Estimated by a model fitted to DFT

We ran ML-predicted r2SCAN+rVV10 on Ama2 Sr2SnS4(100) on Fd-3m Bi2Sn2O7(110) and found that its work of separation is 0.7 J/m².
We ran ML-predicted r2SCAN+rVV10 on Ca(001) on NiGe(210) (MnP structure) (remark: this method has passed no lab check, and failed one on pairs that react) and found that its work of separation is 2.3 J/m².
When I-42d CuBS2(101) on P42/nmc ZrO2(100) is calculated with ML-predicted r2SCAN+rVV10, the work of separation is 1.1 J/m².
When the Ir(001)–wolframite-structured InTaO4(−111) interface is calculated with ML-predicted r2SCAN+rVV10 (remark: this method failed a lab check: a work of adhesion's change between two substrates), the work of separation is 1.8 J/m².
When a monoclinic CuAl(10-1)/cubic CaS(100) stack is calculated with ML-predicted r2SCAN+rVV10 (remark: this method failed a lab check: work of separation), the work of separation is 1.1 J/m².
When P-6m2 MoC(10-10) on Fm-3m CdF2(110) is calculated with ML-predicted r2SCAN+rVV10 (remark: this method failed a lab check: work of separation), the work of separation is 1.1 J/m².
We ran ML-predicted r2SCAN+rVV10 on a tetragonal Zr3Te(110)/face-centered cubic Al(110) stack and found that its work of separation is 3.9 J/m².
When a hexagonal MoSe2(0001)/enargite-type Cu3PSe4(010) stack is calculated with ML-predicted r2SCAN+rVV10, the work of separation is 0.3 J/m².
We ran ML-predicted r2SCAN+rVV10 on TiN(001) on Sr-ended SrZrO3(010) (orthorhombic perovskite structure) (remark: this method failed a lab check: a work of adhesion's change between two substrates) and found that its work of separation is 1.1 J/m².
We ran ML-predicted r2SCAN+rVV10 on a δ-TaNi3(001)/trigonal Er2O2Se(0001) stack (remark: this method failed a lab check: work of separation) and found that its work of separation is 1.8 J/m².
We ran ML-predicted r2SCAN+rVV10 on Cu(111) on Li2O(111) (antifluorite structure) (remark: this method failed a lab check: a work of adhesion's change between two substrates) and found that its work of separation is 0.6 J/m².
When Fm-3m Co2FeAl(100) on P21/m HfTe3(001) is calculated with ML-predicted r2SCAN+rVV10, the work of separation is 2.1 J/m².
When a monoclinic MgWO4(010)/cubic BAs(100) stack is calculated with ML-predicted r2SCAN+rVV10, the work of separation is 1 J/m².
When a tetragonal Mn3Ga(001)/NaCl-type KH(110) stack is calculated with ML-predicted r2SCAN+rVV10 (remark: this method failed a lab check: work of separation), the work of separation is 0.8 J/m².
When a hexagonal TaSi2(0001)/hexagonal CaAgAs(10-10) stack is calculated with ML-predicted r2SCAN+rVV10 (remark: this method failed a lab check: work of separation), the work of separation is 2.1 J/m².
When an orthorhombic ZnCl2(100)/hexagonal CaAgAs(0001) stack is calculated with ML-predicted r2SCAN+rVV10, the work of separation is 1 J/m².
When a cubic Fe4N(100)/B1 LaBi(100) stack is calculated with ML-predicted r2SCAN+rVV10, the work of separation is 2 J/m².
When Fm-3m TbTe(100) on I-4 Ni3P(110) is calculated with ML-predicted r2SCAN+rVV10, the work of separation is 1.8 J/m².
When a trigonal Ti3O(10-10)/α-B6O(10-11) stack is calculated with ML-predicted r2SCAN+rVV10 (remark: this method failed a lab check: work of separation), the work of separation is 3.9 J/m².
We ran ML-predicted r2SCAN+rVV10 on an AlB2-type ThNi2(0001)/hexagonal MoTe2(0001) stack (remark: this method failed a lab check: work of separation) and found that its work of separation is 1.4 J/m².
When Rh(111) on ZrO2(001) (baddeleyite structure) is calculated with ML-predicted r2SCAN+rVV10 (remark: this method failed a lab check: a work of adhesion's change between two substrates), the work of separation is 1.6 J/m².
When the Pd(001)–wurtzite-structured BeO(11−20) interface is calculated with ML-predicted r2SCAN+rVV10 (remark: this method failed a lab check: a work of adhesion's change between two substrates), the work of separation is 0.9 J/m².
When I4/mmm TiAl3(112) on I4/mcm Pt3Ge(112) is calculated with ML-predicted r2SCAN+rVV10, the work of separation is 3.9 J/m².
We ran ML-predicted r2SCAN+rVV10 on a hexagonal HfB2(11-20)/monoclinic AlGa3N4(010) [wurtzite (11-20)] stack (remark: this method failed a lab check: work of separation) and found that its work of separation is 2.8 J/m².
We ran ML-predicted r2SCAN+rVV10 on a tetragonal Zr3Te(110)/tetragonal LaCuOS(001) stack (remark: this method failed a lab check: work of separation) and found that its work of separation is 3.3 J/m².
We ran ML-predicted r2SCAN+rVV10 on a tetragonal V3B2(100)/rhombohedral Ni3S2(10-11) stack and found that its work of separation is 3.9 J/m².
We ran ML-predicted r2SCAN+rVV10 on the Sb(0001)–TaN-terminated TaN(10−11) (tungsten carbide type) interface (remark: this method has passed no lab check, and failed one on pairs that react) and found that its work of separation is 1.5 J/m².
We ran ML-predicted r2SCAN+rVV10 on a rhombohedral RbSmO2(10-14)/cubic Si(110) stack and found that its work of separation is 1 J/m².
We ran ML-predicted r2SCAN+rVV10 on Pm-3m LiTl(110) on Pbcn FeAl3Si2(001) and found that its work of separation is 1.6 J/m².
When an orthorhombic WP2(010)/SiO2(001) [I-42d] stack is calculated with ML-predicted r2SCAN+rVV10 (remark: this method failed a lab check: work of separation), the work of separation is 1.3 J/m².
When a cubic FeCo(110)/C11b TaNi2(110) stack is calculated with ML-predicted r2SCAN+rVV10, the work of separation is 4.7 J/m².
We ran ML-predicted r2SCAN+rVV10 on an orthorhombic inverse perovskite Sr3SiO(010)/cubic Y2Ti2O7(100) stack and found that its work of separation is 2.3 J/m².